According to ML-r²SCAN+rVV10, Se-Ge-S glass (32 at.% Ge and 19 at.% S, balance Se) (remark: a learned potential made the glass) has a density of 3.73 g cm⁻³.

At the ML-r²SCAN level, Ni-Ti-Te-N glass (19 at.% Ti, 7 at.% Te and 7 at.% N, balance Ni) (remark: a learned potential made the glass) shows a density of 7.78 g cm⁻³.

At the ML-r²SCAN+rVV10 level, amorphous In62Ni38 oxide (remark: a learned potential made the glass) shows a density of 6.60 g cm⁻³.

At the ML-r²SCAN+rVV10 level, amorphous Zr84Al16 oxide (remark: a learned potential made the glass) shows a density of 5.23 g cm⁻³.